# Approximate values from a learned model (not simulated directly)

compound; theory; remark; energy of formation ΔEf [eV/atom]
amorphous silicon-arsenic-tellurium (11 at.% Si, 36 at.% As and 53 at.% Te); ML-r2SCAN+rVV10; a learned potential made the glass; 0.08
amorphous Ta62Ti34Nb4 oxide; ML-r2SCAN+rVV10; a learned potential made the glass; -3.10